Machine-learning estimates for possibly hypothetical materials.

With ML-r2SCAN+rVV10, we obtain for a-PO0.556N1.296 (remark: a learned potential made the glass) a Young's modulus of 143 GPa.
Calculations on a-Ti44B26P30 with ML-r2SCAN meta-GGA (remark: a learned potential made the glass; the modulus is about 15% above a fully relaxed glass's) yield a Young's modulus of 180 GPa.
Calculations on amorphous 53TiO2·47HfO2 with ML-r2SCAN+rVV10 (remark: a learned potential made the glass) yield a Young's modulus of 136 GPa.
Calculations on amorphous 42.6B2O3·21.3Al2O3·36.1SiO2 with ML-r2SCAN+rVV10 (remark: a learned potential made the glass) yield a Young's modulus of 50 GPa.
With ML-r2SCAN+rVV10, we obtain for amorphous 78ZrO2·22Nb2O5 (remark: a learned potential made the glass) a Young's modulus of 116 GPa.
Calculations on a-Si0.59La0.29Al0.12O0.974N0.548 with ML-r2SCAN+rVV10 (remark: a learned potential made the glass) yield a Young's modulus of 108 GPa.
Calculations on amorphous Hf77Zr15V8 oxynitride with 30% N with ML-r2SCAN+rVV10 (remark: a learned potential made the glass) yield a Young's modulus of 158 GPa.
With ML-r2SCAN+rVV10, we obtain for a-Si64N21O7H8 (ρ = 2.139 g/cm³) (remark: a learned potential made the glass) a Young's modulus of 98 GPa.
With ML-r2SCAN+rVV10, we obtain for amorphous 29.9In2O3·54.5SnO2·15.6ZrO2 (remark: a learned potential made the glass) a Young's modulus of 119 GPa.
With ML-r2SCAN meta-GGA, we obtain for Co73Ni8Si7B12 metallic glass (remark: a learned potential made the glass; the modulus is about 15% above a fully relaxed glass's) a Young's modulus of 164 GPa.
With ML-r2SCAN+rVV10, we obtain for a-Ga18Ge57Si6S19 (remark: a learned potential made the glass) a Young's modulus of 80 GPa.
With ML-r2SCAN meta-GGA, we obtain for Ti60Co21Mg19 metallic glass (remark: a learned potential made the glass; the modulus is about 15% above a fully relaxed glass's) a Young's modulus of 85 GPa.
With ML-r2SCAN meta-GGA, we obtain for Co63W19Ti5B13 metallic glass (remark: a learned potential made the glass; the modulus is about 15% above a fully relaxed glass's) a Young's modulus of 190 GPa.
Calculations on amorphous 73.4SiO2·26.6K2O with ML-r2SCAN+rVV10 (remark: a learned potential made the glass) yield a Young's modulus of 36 GPa.
With ML-r2SCAN meta-GGA, we obtain for amorphous Si49B33W18 (remark: a learned potential made the glass; the modulus is about 15% above a fully relaxed glass's) a Young's modulus of 152 GPa.
With ML-r2SCAN+rVV10, we obtain for amorphous Hf59Ba41 oxide (remark: a learned potential made the glass) a Young's modulus of 75 GPa.
Calculations on amorphous W45Y26Al13Ta16 with ML-r2SCAN meta-GGA (remark: a learned potential made the glass; the modulus is about 15% above a fully relaxed glass's) yield a Young's modulus of 101 GPa.
With ML-r2SCAN+rVV10, we obtain for amorphous 50SiO2·50ZnO (remark: a learned potential made the glass) a Young's modulus of 72 GPa.
Calculations on amorphous Si89Ca11 oxynitride with 14% N with ML-r2SCAN+rVV10 (remark: a learned potential made the glass) yield a Young's modulus of 84 GPa.
Calculations on amorphous 63.7HfO2·26.4SiO2·9.9Al2O3 with ML-r2SCAN+rVV10 (remark: a learned potential made the glass) yield a Young's modulus of 125 GPa.
With ML-r2SCAN+rVV10, we obtain for a-Al0.71Si0.29O0.435N0.807 (remark: a learned potential made the glass) a Young's modulus of 210 GPa.
Calculations on amorphous 60Nb2O5·24Ta2O5·16Y2O3 with ML-r2SCAN+rVV10 (remark: a learned potential made the glass) yield a Young's modulus of 78 GPa.
With ML-r2SCAN+rVV10, we obtain for a-Y37Te44S19 (remark: a learned potential made the glass) a Young's modulus of 41 GPa.
With ML-r2SCAN+rVV10, we obtain for amorphous Si–B–Zr–Y–O–N (20.1 at.% Si, 7.6 at.% B, 5.3 at.% Zr, 4.9 at.% Y, 46.5 at.% O and 15.5 at.% N) (remark: a learned potential made the glass) a Young's modulus of 97 GPa.
Calculations on a-Hf0.93La0.07O1.684N0.187 with ML-r2SCAN+rVV10 (remark: a learned potential made the glass) yield a Young's modulus of 147 GPa.
Calculations on amorphous 47.9Ta2O5·17.4Al2O3·23.1SiO2·11.6TiO2 with ML-r2SCAN+rVV10 (remark: a learned potential made the glass) yield a Young's modulus of 90 GPa.
Calculations on Co83Ta6Mo6C5 metallic glass with ML-r2SCAN meta-GGA (remark: a learned potential made the glass; the modulus is about 15% above a fully relaxed glass's) yield a Young's modulus of 163 GPa.
With ML-r2SCAN+rVV10, we obtain for amorphous Sb34Si66 (remark: a learned potential made the glass) a Young's modulus of 67 GPa.
Calculations on amorphous 62HfO2·29.3SiO2·8.7La2O3 with ML-r2SCAN+rVV10 (remark: a learned potential made the glass) yield a Young's modulus of 108 GPa.
With ML-r2SCAN+rVV10, we obtain for amorphous 65.2HfO2·24.3ZrO2·8.8La2O3·1.7Y2O3 (remark: a learned potential made the glass) a Young's modulus of 130 GPa.
With ML-r2SCAN+rVV10, we obtain for amorphous 74SnO2·26TiO2 (remark: a learned potential made the glass) a Young's modulus of 127 GPa.
Calculations on amorphous Hf91Ge9 oxide with ML-r2SCAN+rVV10 (remark: a learned potential made the glass) yield a Young's modulus of 144 GPa.